Surrogate-model predictions

formula & symmetry & system & method & result \\
\hline
monoclinic HfO2 & - & B substituting for Hf as a nearest neighbour of one F atom in place of a host O atom & ML-HSE06 & defect-pair binding energy for B_Hf(-3) + F_O(+1) → B_Hf–F_O(-2) 1.42 eV \\
rutile GeO2 & - & nearest-neighbor pair of an extra, interstitial Mn atom and a Ba_Ge substitution & estimated HSE06 & binding energy (positive if they attract) (Fermi level at the valence band's top) 0.43 eV \\
BN & F-43m & Ag_B-Mo_B complex & surrogate HSE06 & neutral complex dissociation energy 5.01 eV \\
rutile SnO2 & - & first-neighbour pair formed by Na occupying one Sn site and a single Zn atom replacing Sn & estimated HSE06 & binding energy (positive if they attract) (Na_Sn(+1) + Zn_Sn(0) → Na_Sn–Zn_Sn(+1)) 1.75 eV \\
α-quartz SiO2 & - & nearest-neighbor pair of substitutional Ca on the Si sublattice and As replacing a Si atom & estimated HSE06 & binding energy of the complex formed via As_Si(+1) + Ca_Si(-2) → As_Si–Ca_Si(-1) 2.58 eV \\
monoclinic Ga2O3 & - & Si_Ga-Li_i complex & surrogate HSE06 & charge-conserving binding energy for Si_Ga(+1) + Li_i(+1) → Si_Ga–Li_i(+2) -0.36 eV \\
sinoite (Si2N2O) & - & first-neighbour pair formed by Ca at a site normally held by Si and the As-on-N substitution & ML-HSE06 & energy gain upon As_N(0) + Ca_Si(0) → As_N–Ca_Si(0) 2.61 eV \\
zinc-blende SiGe & - & nearest-neighbour configuration of substitutional As on the Si site and a single F atom replacing Si, an ordered alloy & ML-predicted HSE06 & pair binding energy for a Fermi level at mid-gap 0.42 eV \\
wurtzite AlN & P63mc & W substituting for Al beside Hf substituting for Al & ML-estimated HSE06 & binding energy with pair and constituents neutral 1.3 eV \\
monoclinic ZrO2 & P21/c & substitutional S on the O site in the first coordination shell of one Si atom in place of a host Zr atom & surrogate HSE06 & binding energy (positive if they attract) (S_O(0) + Si_Zr(-2) → S_O–Si_Zr(-2)) 0.83 eV \\
2H-WS2 & - & Mg_W-Si_W pair & ML-HSE06 & binding energy for Mg_W(0) + Si_W(0) → Mg_W–Si_W(0) 0.93 eV \\
diamond-cubic Ge & Fd-3m & Mg_Ge-Ge_i pair & ML-estimated HSE06 & binding energy, neutral complex from neutral partners 2.87 eV \\